# Values estimated by a neural network (not calculations)

According to ML-r2SCAN with HSE06 band edges, Sn_Ta in TaLi5O5 (#12) (at the chemical potential limit most favorable to the defect) (remark: further charges may be stable) has a formation energy with Fermi level in mid gap of -0.4 eV. At the ML-r2SCAN with HSE06 band edges level, Va_S in TiOS (#198) (at the chemical potential limit most favorable to the defect) (remark: further charges may be stable) shows a formation energy with Fermi level in mid gap of 0.9 eV. At the ML-r2SCAN with HSE06 band edges level, Mo on Y's site in YF3 (Pnma) (in the growth that favours it most) (remark: further charges may be stable) shows a formation energy with Fermi level in mid gap of 1.3 eV. According to ML-r2SCAN with HSE06 band edges, Sr_i in ordered Ba0.25Sr0.75F2 (#221) (at the chemical potential limit most favorable to the defect) (remark: further charges may be stable) has a formation energy with Fermi level in mid gap of -2.2 eV.